Source of all values: a machine-learned model estimating the named method's output, not calculations or measurements. Some random noise has been added.

The entry for SiO2(101) (α-cristobalite structure) coated with Co(0001), with carbon at a dose of 9.8e14 cm^-2 at the boundary (remark: not checked against measurements) records the ML-predicted r²SCAN film-substrate work of separation (including relaxation, with the impurity remaining on the surface where it is more stable) as 0.10 J/m2.
Applied to Mo(110) on C-terminated W2C(110) (ζ-Fe2N structure) with 11.3 atoms/nm² of chlorine trapped beneath the film (remark: this method has passed no lab check, and failed one on pairs that react), ML-predicted r2SCAN+rVV10 gives the relaxed separation work as about 1.2 J/m2.
For Sn(100) bonded to VC(001) (rock salt structure) with aluminum at 3.9 atoms per nm² in between (remark: not checked against measurements), the separation energy per unit area (after relaxation, impurity kept on the side that minimizes the energy) expected from ML-predicted r²SCAN is 1.0 J/m2.
Applied to ReB2(10-10) (rhenium diboride structure) coated with NiAl(110), with 10.4 atoms of boron per square nanometre at the boundary (remark: this method has passed no lab check, and failed one on pairs that react), ML-predicted r2SCAN+rVV10 gives the relaxed separation work as 3.43 J/m2.
For Pd2Si(10-11) (Fe2P structure) covered first with 10.2 nitrogen atoms per square nanometre and then with Ir(001) (remark: not checked against measurements), the relaxed separation work at the ML-predicted r²SCAN level of theory is 1.5 J/m2.
Estimated relaxed work of separation for Cu3Au(111) in contact with IrO2(101) (rutile structure) across an interface containing 8.2 atoms/nm² of silicon (remark: this method has passed no lab check, and failed one on pairs that react) (ML-predicted r2SCAN+rVV10): 2.5 J/m2.
We consider a layer of Ta(110) on a substrate of HfO2(-111) (baddeleyite structure) with 1/3 ML of boron sandwiched between them (remark: not checked against measurements), for which the ML-predicted r²SCAN relaxed work of adhesion is 1.3 J/m2.
Applied to a film of Sb(0001) on RuB2(110) (ruthenium diboride structure) with an amount of fluorine equivalent to 2.25 ML at the interface (remark: not checked against measurements), ML-predicted r²SCAN gives the interfacial work of separation (both surfaces relaxed, impurity retained by the one that binds it more strongly) as 0.0 J/m2.
The entry for MoSi-terminated Mo3Si(001) (A15 structure) covered first with 0.70 ML of nitrogen and then with Sn(100) (remark: this method has passed no lab check, and failed one on pairs that react) records the ML-predicted r2SCAN+rVV10 separation energy per unit area (after relaxation, impurity kept on the side that minimizes the energy) as about 1.0 J/m2.
Result for NiSi2(110) (fluorite structure) coated with TiN(001), with 0.11 ML of fluorine at the boundary (remark: not checked against measurements), ML-predicted r²SCAN level, relaxed work of separation: about 0.3 J/m2.
ML-predicted r2SCAN+rVV10 relaxed work of separation (cost per unit area of detaching the film, with the impurity on the more favourable face) for W(110) on HfO2(001) (baddeleyite structure) with 8.2e14 nitrogen atoms per square centimetre between them (remark: this method failed a lab check: a work of adhesion's change between two substrates): 1.7 J/m2.
According to ML-predicted r²SCAN, the film-substrate work of separation (including relaxation, with the impurity remaining on the surface where it is more stable) for the Al(111)-on-B-terminated VB2(0001) (aluminium diboride structure) interface carrying 3.2e14 manganese atoms per square centimetre (remark: not checked against measurements) equals 2.7 J/m2.
According to ML-predicted r2SCAN+rVV10, the relaxed work of separation for Pt(111) bonded to Pt-terminated PtCoO2(0001) (delafossite structure) with 8.3 atoms of zirconium per square nanometre in between (remark: this method has passed no lab check, and failed one on pairs that react) equals about 6.1 J/m2.
Based on ML-predicted r²SCAN, the relaxed separation work (lower of the values for leaving the impurity on the film or on the substrate) for the interface between RuAl(110) and MoC(10-10) (tungsten carbide structure) containing titanium at a dose of 1.1e15 cm^-2 (remark: not checked against measurements) is estimated at 4.2 J/m2.
Next is RuAl(110)/CaF2(110) (fluorite structure) with 12.1 atoms/nm² of nitrogen between film and substrate (remark: this method failed a lab check: a work of adhesion's change between two substrates), where ML-predicted r2SCAN+rVV10 puts the relaxed separation energy per unit area at 0.47 J/m2.
The film-substrate work of separation (including relaxation, with the impurity remaining on the surface where it is more stable) that ML-predicted r²SCAN assigns to Au(001) on VN(110) (rock salt structure) with 5.6 atoms/nm² of carbon where the two meet (remark: not checked against measurements) is 1.13 J/m2.
